Surrogate-model predictions

ML-predicted HSE06 predicts that the nearest-neighbour pair of one Co atom in an interstitial position and N at an interstitial site in silicon has a defect-pair binding energy for Co_i(+1) + N_i(-1) → Co_i–N_i(0) of 1.56 eV. ML-predicted HSE06 gives the first-neighbour pair formed by the C_O substitutional defect and Be substituting for Si in α-quartz SiO2 (remark: shallow levels aren't counted) a -2/-4 level relative to the VBM of 6.95 eV. estimated HSE06 predicts that O at a site normally held by Ge immediately neighbouring interstitial Be in germanium (remark: shallow levels aren't counted) has a ε(+2/0) referenced to the valence band edge of 0.16 eV. estimated HSE06 predicts that Hf at a C site next to interstitial H in 4H-SiC has a binding energy in the neutral charge state of 1.85 eV.